Estimates, from a fitted model

Columns: ML-estimated average atomic volume [Å³]; ML-estimated bulk modulus B [GPa]; ML-estimated thermal conductivity λ [W/(m K)]; ML-estimated enthalpy of formation [eV/atom]; ML-estimated Debye temperature [kelvins]
IBr3O | 29.8 11 0.61 -0.27 119
Ce4Fe2O9 | 14.33 130 3.5 -3.16 384
P2S5 | 25.2 10 3.6 -0.24 210
K3Si3BiO9 | 15.60 49 1.4 -2.58 366
RbKYb2F8 | 15.81 51 2.0 -3.90 294
ErInPt2 | 19.44 130 24 -0.94 211
HfF2S6 | 21.9 18 2.6 -1.19 203
SnGeRh2 | 16.01 150 11 -0.56 279
BaV2SO8 | 13.32 53 1.9 -2.46 363
B2Te4H6C8O2 | 16.43 11 2.7 -0.16 180
Cu3S4 | 17.26 65 5.2 -0.22 282
TlZnBiRh2Se6 | 23.0 51 0.79 -0.48 188
VSn4Mo2S10 | 21.5 40 1.2 -0.68 241
PbGd3 | 30.1 45 5.3 -0.53 172
Li6Tb2SiSe2O10 | 12.06 73 1.4 -2.52 429
KSbCr2O8 | 15.74 27 3.0 -1.81 281